compound; symmetry; theory; enthalpy of formation [eV per atom]
Na8CaMg7Sb8; P4/nmm; ML-r²SCAN+rVV10; -0.69
ThFeCoSi2; I-4m2; ML-r2SCAN meta-GGA; -0.61
LuMgPt2Al2; P-4m2; ML-r2SCAN meta-GGA; -1.01
NaCoGa6; P42/nnm; ML-r²SCAN+rVV10; -0.12
SrLuCd2AgTe5; Pc; ML-r²SCAN+rVV10; -0.96
Ni3(LiO4)2·8H2O; C2/m; ML-r²SCAN+U+rVV10; -1.12
TiSn2; Fd-3m; ML-r2SCAN meta-GGA; -0.07
Na6PdSn2; P2/m; ML-r2SCAN meta-GGA; -0.23
MnZn8FeSe10; P-1; ML-r2SCAN meta-GGA; -0.76
V2Fe9In; P4/mmm; ML-r2SCAN meta-GGA; 0.02
RbSc2Ti3N6; P21/m; ML-r2SCAN meta-GGA; -1.75
Cs2Zn3Te4; Ibam; ML-r²SCAN+rVV10; -0.87